A fitted model's guesses for real and hypothetical materials

Compound & Space group & Case & Functional & Remark & Result \\
\hline
amorphous P8As6Se86 & - & - & ML-r2SCAN+rVV10 & a learned potential made the glass & Young's modulus 12.6 GPa \\
a-La37Te32Zn31 & - & - & ML-r2SCAN+rVV10 & a learned potential made the glass & density 6.24 g/cm³ \\
body-centered cubic W & - & dilute Nb dopant & ML-DFT-r2SCAN & - & heat of solution from its element -0.31 eV \\
N20H20F6Te4PMo12 & P-1 & F and Te on each other's sites, charge: 0 & ML-r2SCAN+rVV10 & - & energy to exchange two nearby atoms 2.16 eV \\